the NbRh/AlGaAs₂(110) contact was studied in ML-r²SCAN with HSE06 band edges (remark: this method failed a lab check), where its electron barrier equals 0.82 eV.
Ni2In on O-terminated diamond(110) was studied in ML-r²SCAN with HSE06 band edges (remark: this method failed a lab check), where its electron barrier equals 3.63 eV.
Within ML-r²SCAN with HSE06 band edges, the TaPd₂/c-BN(110) contact (remark: this method failed a lab check) is found to have an electron barrier of 3.00 eV.
Within ML-r²SCAN with HSE06 band edges, the RhGe/Si(001) contact, with Pt segregated at the interface (remark: this method failed a lab check) is found to have an electron barrier of 0.69 eV.